| Compound | Symmetry | Functional | Energy of the next same-spin conduction band above the lowest conduction band [eV] |
|---|---|---|---|
| Ba2CeNbTe6 | C2/m | ML-r2SCAN+U | 0.07 |
| AtMnO2Ra | Cmcm | ML-r2SCAN+U+rVV10 | 0.14 |
| CrF6Rb2 | P-3m1 | ML-r2SCAN+U | 2.76 |
| CrInS3 | Cmc21 | ML-r2SCAN+rVV10 | 0.02 |
| Cu15O23P3SnSr2 | P4mm | ML-r2SCAN+U | 0.22 |
| La3O14V2Zr4 | P-3 | ML-r2SCAN+U | 0.05 |
| PaPuO6 | P21212 | ML-r2SCAN+rVV10 | 0.02 |
| As4S12U | I41/a | ML-r2SCAN+rVV10 | 0.01 |
| PbCoHgI6 | P-31c | ML-r2SCAN+U+rVV10 | 0.01 |
| GeH2MoO6 | P-1 | ML-r2SCAN | 0.06 |
| Ni3P2S3O16 | P21/c | ML-r2SCAN+U | 0.00 |
| LiMnSi2O6 | P21/c | ML-r2SCAN+U | 0.02 |
| CrNpO6Pb2 | I4/m | ML-r2SCAN+U | 0.05 |
| In2NiSe4 | R-3m | ML-r2SCAN+rVV10 | 0.27 |
| LiCeOS | Pm | ML-r2SCAN | 0.09 |
| C24H28Ir2 | P-1 | ML-r2SCAN+rVV10 | 0.31 |
| CuLi3Mn8O16 | Pmm2 | ML-r2SCAN+U | 0.15 |
| Ca2UAs3 | C2/m | ML-r2SCAN+rVV10 | 0.00 |
| Fe18Mn2Na14O42Pt | P-1 | ML-r2SCAN+U+rVV10 | 0.07 |
| CoO8Tc2 | P-3m1 | ML-r2SCAN+U+rVV10 | 0.03 |
| Ag3Y3NpS8 | R-3m | ML-r2SCAN | 0.01 |
| CoF6Rb2Zn | P4/mmm | ML-r2SCAN+U | 0.64 |
| SrYMnFeO6 | R3 | ML-r2SCAN+U | 0.28 |
| C7H11BrMoN2O | P-1 | ML-r2SCAN+rVV10 | 0.03 |